monolayer InSe on Ti2CCl2
functional: ML-r2SCAN+rVV10
unrelaxed W_sep: 0.22 J m-2

monolayer GaTe on Os(10-10)
functional: ML-r2SCAN+rVV10
unrelaxed W_sep: 1.57 J m-2